Surrogate-model predictions

Calculations on P substituting for O immediately neighbouring the W_Hf substitutional defect in polar orthorhombic HfO2 with ML-predicted HSE06 yield a binding energy evaluated at the host's own trapped hole's level of -2.99 eV.